amorphous Al-Zr-Ta-Si-O (cation ratio Al:Zr:Ta:Si = 40:31:24:5)
functional: ML-r2SCAN
remark: a learned potential made the glass
static dielectric constant: 14.9

KIn3Se2O8(OH)6 [P-1]
functional: ML-r2SCAN
static dielectric constant: 7.4

NbLi4N3 [Ibca, No. 73], T = 300 K
functional: ML-r2SCAN
isotopically pure lattice thermal conductivity: 6.9 W/(m K)

single-layer Bi2Te3 in contact with TiN(110)
functional: ML-r²SCAN+rVV10 with HSE06 band edges
remark: this method failed a lab check
electron barrier: -0.88 eV